Output of a DFT surrogate (not calculations)

amorphous Hf62Si18Al16Ta4 oxide by ML-r²SCAN+rVV10 (remark: a learned potential made the glass) -> Young's modulus 129 GPa
TlOF6 (space group P-1) by ML-hybrid DFT (HSE06) -> predicted band gap 2.9 eV